Machine-learning estimates, not calculations

compound, functional, remark, interfacial work of separation [J m-2]
Immm Nb3B4(001) on R-3m KNdS2(0001), ML-estimated r²SCAN+rVV10, this method failed a lab check: work of separation, 0.4